Throughout this document, values are a machine-learned model's estimates of what the named functional would produce, not calculations or measurements. Some random noise has been added.

Estimated HSE06 predicts the pair stabilization energy (energy saved by combining two neutral defects into a neutral complex) for an interstitial Fe atom and the Fe interstitial side by side in ZrO2 (P21/c) to be 0.79 eV.
Method: estimated HSE06; property: binding energy (drop in energy from two distant neutral defects to one neutral pair); structure: the 1NN complex of Hf at an interstitial site with an extra S atom between lattice sites in SnO2; value: 1.86 eV.
Estimated HSE06 | Ni on the Si sublattice in the first coordination shell of one Na atom in place of a host Si atom in SiGe | neutral-pair binding energy | about 0.8 eV
The neutral complex binding energy that estimated HSE06 assigns to a single N interstitial immediately neighbouring an extra Hf atom between lattice sites in silicon is about 2.5 eV.
In this work, the relaxed separation work for Bi(0001) on ZrO2(001) (baddeleyite structure) with 7.5 atoms of C per square nanometre between them (remark: this method failed a lab check: a work of adhesion's change between two substrates) at the estimated r2SCAN+rVV10 level is 0.31 J/m².
When the TiB2/Si(111) heterointerface hosting a single Zn interstitial (remark: an idealized interface) is treated with estimated r2SCAN, the interface segregation energy is -1.48 eV.
The predicted dopant segregation energy (best interface site relative to the semiconductor interior, negative if the interface is preferred) for the Mo3Ge/Ge(001) heterointerface hosting the Bi_Ge substitutional defect (remark: an idealized interface), using estimated r2SCAN, is -1.68 eV.
Modelling a vacancy with one Mg and one As on neighbouring lattice sites in Si (Fd-3m) with estimated HSE06, one finds that the total binding energy (energy released on assembling the neutral cluster from isolated neutral defects) is 4.2 eV.
What does estimated r2SCAN give for the solute segregation energy (energy with the dopant at its preferred interface site less that with it in the semiconductor) of the Ge_Si substitutional defect at the boundary between Si(001) and a film of Ni (remark: an idealized interface)? 0.36 eV.
For Cl occupying one O site with an interstitial Li atom as its nearest neighbour in monoclinic ZrO2, estimated HSE06 gives the association energy (energy released on pairing, with all species neutral) as about -0.1 eV.
For the interface between Ag(001) and ZrO2(101) (tetragonal zirconia structure) containing Ti at 2.9 atoms per nm² (remark: this method failed a lab check: a work of adhesion's change between two substrates), the estimated r2SCAN+rVV10 relaxed work of adhesion is 1.4 J/m².
Going by estimated r2SCAN, the segregation energy (final minus initial energy as the dopant leaves the semiconductor interior for the best interface site) for one Hf atom in an interstitial position at the plane of contact between amorphous Tm0.7Al0.3O0.91N0.39 and SiGe3(001) (remark: an idealized interface; a learned potential made the glass) should be -7.6 eV.
